Machine-learning estimates, not calculations

- Zr(10-10) on a ScNi2(111) substrate: ML-estimated r2SCAN+rVV10 work of separation 4.16 J/m²
- RuAl(110) on a ScNi2(110) substrate: ML-estimated r2SCAN+rVV10 work of separation 4.26 J/m²
- CrB(111) on an Ag(111) substrate: ML-estimated r2SCAN+rVV10 work of separation 2.49 J/m²
- Zn(0001)–WSi2(101) interface: ML-estimated r2SCAN+rVV10 (remark: this method has passed no lab check, and failed one on pairs that react) work of separation 1.87 J/m²
- YZn(110) on a TaC(100) substrate: ML-estimated r2SCAN+rVV10 work of separation 2.38 J/m²
- LaPb3(100) on a SiS2(110) substrate: ML-estimated r2SCAN+rVV10 (remark: this method failed a lab check: work of separation) work of separation 0.46 J/m²
- Cu3Au(100) on an orthorhombic SrZrO3(101) substrate: ML-estimated r2SCAN+rVV10 (remark: this method failed a lab check: work of separation) work of separation 1.47 J/m²
- Fm-3m ThP(100) on Fd-3m Ge(100): ML-estimated r2SCAN+rVV10 (remark: this method failed a lab check: work of separation) work of separation 1.72 J/m²
- Nb(110)–Nb2C(01−12) interface: ML-estimated r2SCAN+rVV10 (remark: this method has passed no lab check, and failed one on pairs that react) work of separation 3.69 J/m²
- PtSn2(111) on a Pt(100) substrate: ML-estimated r2SCAN+rVV10 work of separation 2.93 J/m²
- Pnma NiGe(011) on Pm-3m TmAu(111): ML-estimated r2SCAN+rVV10 work of separation 2.79 J/m²
- P-4m2 HgCdTe2(001) [zincblende (100)] on F-43m InSb(100): ML-estimated r2SCAN+rVV10 work of separation 1 J/m²
- P63/mmc AlTi4N3(0001) on Ibam Ti6Ge5(010): ML-estimated r2SCAN+rVV10 work of separation 4.37 J/m²
- P-3m1 Ho2O2Se(01-11) on P-3m1 Tm2O2S(01-11): ML-estimated r2SCAN+rVV10 work of separation 1.57 J/m²
- Rh(111)–RuSi(110) interface: ML-estimated r2SCAN+rVV10 (remark: this method has passed no lab check, and failed one on pairs that react) work of separation 4.61 J/m²
- Pnma Cr3C2(001) on Pnma BaI2(101): ML-estimated r2SCAN+rVV10 (remark: this method failed a lab check: work of separation) work of separation 0.68 J/m²